Task: estimate the ML-r2SCAN+rVV10 with HSE06 band edges result for a tetragonal TaO2(110)/zinc-blende AlSb(110) stack (remark: this method failed a lab check).
Answer: Schottky barrier height for electrons 1.04 eV

Q: What does ML-r2SCAN+rVV10 with HSE06 band edges give for an orthorhombic FeAl6(001)/tetragonal BaTiO3(100) stack (remark: this method failed a lab check)?
A: The Schottky barrier height for electrons is 0.09 eV.

Q: What does ML-r2SCAN+rVV10 with HSE06 band edges give for a hexagonal C(0001)/rhombohedral CuAlO2(01-12) stack (remark: this method failed a lab check)?
A: The Schottky barrier height for electrons is 2.03 eV.

Q: What does ML-r2SCAN+rVV10 with HSE06 band edges give for a tetragonal TaO2(110)/hexagonal AlN(10-10) stack (remark: this method failed a lab check)?
A: The Schottky barrier height for electrons is 2.50 eV.

Task: estimate the ML-r2SCAN+rVV10 with HSE06 band edges result for P6422 TaSi2(10-10) on P-31m Li2ZrF6(10-11) (remark: this method failed a lab check).
Answer: Schottky barrier height for electrons 1.07 eV

Task: estimate the ML-r2SCAN+rVV10 with HSE06 band edges result for Pm-3m HfRu(110) on I-42d SiO2(101) (remark: this method failed a lab check).
Answer: Schottky barrier height for electrons 2.76 eV

Task: estimate the ML-r2SCAN+rVV10 with HSE06 band edges result for P63/mmc Tb(10-11) on Pnma BaCO3(100) (remark: this method failed a lab check; 4f levels left out).
Answer: Schottky barrier height for electrons 1.26 eV

Task: estimate the ML-r2SCAN+rVV10 with HSE06 band edges result for a cubic ZrRu(110)/trigonal MgO2H2(0001) stack (remark: this method failed a lab check).
Answer: Schottky barrier height for electrons 2.38 eV